These calculated values have been blurred a little, so none is exact.

The approximate r²SCAN prediction for the transition level above valence band (+4/+2) of a vacancy of O next to a vacancy of O in β-Ga2O3 (C2/m) (remark: v_O–v_O(+4) has rearranged away from the named sites) is 0.73 eV.
Method: approximate HSE; property: binding energy (positive if they attract) (P_S(-1) + P_S(-1) + 2 h⁺ → P_S–P_S(0)); structure: the phosphorus–phosphorus complex (P<sub>S</sub>–P<sub>S</sub>) in 2H-molybdenum disulphide (remark: P_S–P_S(0) has its parts in two layers); value: -0.16 eV.
The top of the highest hop in which the guest moves for diffusion of aluminum-site magnesium via aluminum vacancies in Al<sub>2</sub>O<sub>3</sub> (aluminum oxide) (C2/m, monoclinic, θ-phase, q = -4), according to approximate r²SCAN, is about 2.82 eV.
Approximate dielectric-dependent hybrid + spin-orbit coupling | the PbTiO<sub>3</sub>–BaTiO<sub>3</sub> heterointerface grown on BaTiO<sub>3</sub>(001) (remark: this method failed a lab check: barrier for electrons) | electron barrier from the first layer into the second | -0.15 eV
The approximate HSE06 + spin-orbit coupling data give the hole barrier from the first layer into the second for the Si<sub>1−x</sub>Ge<sub>x</sub> (x = 0.0625)–Si<sub>1−x</sub>Ge<sub>x</sub> (x = 0.25) heterointerface grown on Si(001) as -0.3 eV.
Approximate r²SCAN puts the free energy of segregation to grain boundaries for Cl in Ti at 800 K at -0.55 eV.
Going by approximate HSE, the transition level below conduction band (+2/+1) for Lu on Hf's site next to Mg on Hf's site in monoclinic HfO2 (P21/c) (remark: the host may rearrange around Lu_Hf–Mg_Hf(+2); the host may rearrange around Lu_Hf–Mg_Hf(+1)) should be 5.6 eV.
